Calculated results with some random noise added

[approximate HSE06] HfO2 (Pca21), N substituting for O with Si at a site normally held by Hf as its nearest neighbour (remark: N_O–Si_Hf(+4) has rearranged away from the named sites): thermodynamic +4/+3 level above the valence band = 1.49 eV
[approximate HSE06] monoclinic Ga2O3, complex of titanium on the gallium site and a zirconium atom occupying a gallium site: +2/+1 level, VBM-referenced = 3.14 eV
[approximate HSE06] monoclinic ZrO2, Sc_Zr-V_O pair: E(+2/+1) − E_VBM = 0.41 eV